Estimates from a network trained on simulations for known or invented materials (not calculations)

crystal  symmetry  functional  mean electron mass [m_e]
monoclinic N2TeThZr  P21/m, No. 11  ML-r²SCAN  1.01